Ru2Si on 4H-SiC(000-1) / ML-r2SCAN with HSE06 band edges (remark: this method failed a lab check) / n-type Schottky barrier height 1.28 eV
TaSn₂/AlGaSb₂(001) metal-semiconductor junction / ML-r2SCAN with HSE06 band edges (remark: this method failed a lab check) / n-type Schottky barrier height 0.57 eV
Yb₃Ge₅/α-Ga₂O₃(0001) metal-semiconductor junction / ML-r2SCAN with HSE06 band edges (remark: this method failed a lab check) / n-type Schottky barrier height 0.29 eV
AuCu/c-BN(110) metal-semiconductor junction / ML-r2SCAN with HSE06 band edges (remark: this method failed a lab check) / n-type Schottky barrier height 2.52 eV
RuB₂/ZnO(101̄0) metal-semiconductor junction / ML-r2SCAN with HSE06 band edges (remark: this method failed a lab check) / n-type Schottky barrier height -0.21 eV
MoRh3 on AlGaSb2(001) / ML-r2SCAN with HSE06 band edges (remark: this method failed a lab check) / n-type Schottky barrier height 0.59 eV
V/β-Ga₂O₃(2̄01) metal-semiconductor junction / ML-r2SCAN with HSE06 band edges (remark: this method failed a lab check) / n-type Schottky barrier height -0.27 eV
Er₅Si₃/Si(001) metal-semiconductor junction, with segregated B / ML-r2SCAN with HSE06 band edges (remark: this method failed a lab check; 4f levels left out) / n-type Schottky barrier height 0.23 eV
ZrN on AlAs(110) / ML-r2SCAN with HSE06 band edges (remark: this method failed a lab check) / n-type Schottky barrier height 0.85 eV
LaZn5 on SiGe(110) / ML-r2SCAN with HSE06 band edges (remark: this method failed a lab check) / n-type Schottky barrier height 0.64 eV
Nb₃Os/AlGaN₂(0001) metal-semiconductor junction / ML-r2SCAN with HSE06 band edges (remark: this method failed a lab check) / n-type Schottky barrier height 1.23 eV
TaPd₂/6H-SiC(0001̄) metal-semiconductor junction / ML-r2SCAN with HSE06 band edges (remark: this method failed a lab check) / n-type Schottky barrier height 1.06 eV
NiSb/Si(110) metal-semiconductor junction, with segregated Ga / ML-r2SCAN with HSE06 band edges (remark: this method failed a lab check) / n-type Schottky barrier height 0.59 eV
PtBi/InP(001) metal-semiconductor junction / ML-r2SCAN with HSE06 band edges (remark: this method failed a lab check) / n-type Schottky barrier height 0.44 eV
RhGa/N-terminated diamond(110) metal-semiconductor junction / ML-r2SCAN with HSE06 band edges (remark: this method failed a lab check) / n-type Schottky barrier height 2.40 eV
VPd₃/3C-SiC(110) metal-semiconductor junction / ML-r2SCAN with HSE06 band edges (remark: this method failed a lab check) / n-type Schottky barrier height 0.63 eV
VNi₂Ga/Si(001) metal-semiconductor junction / ML-r2SCAN with HSE06 band edges (remark: this method failed a lab check) / n-type Schottky barrier height 0.45 eV
ScRh/Si(110) metal-semiconductor junction, with segregated Sb / ML-r2SCAN with HSE06 band edges (remark: this method failed a lab check) / n-type Schottky barrier height 0.26 eV
Ni₂Ga₃/diamond(001) metal-semiconductor junction / ML-r2SCAN with HSE06 band edges (remark: this method failed a lab check) / n-type Schottky barrier height 4.62 eV
ZrIr₂/H-terminated diamond(111) metal-semiconductor junction / ML-r2SCAN with HSE06 band edges (remark: this method failed a lab check) / n-type Schottky barrier height 4.05 eV
ScPt₃/diamond(001) metal-semiconductor junction / ML-r2SCAN with HSE06 band edges (remark: this method failed a lab check) / n-type Schottky barrier height 4.36 eV
BeCu on Ge(110) / ML-r2SCAN with HSE06 band edges (remark: this method failed a lab check) / n-type Schottky barrier height 0.51 eV
MnSi/CdSe(101̄0) metal-semiconductor junction / ML-r2SCAN with HSE06 band edges (remark: this method failed a lab check) / n-type Schottky barrier height -0.08 eV
Pt₇Cu/AlN(101̄0) metal-semiconductor junction / ML-r2SCAN with HSE06 band edges (remark: this method failed a lab check) / n-type Schottky barrier height 3.36 eV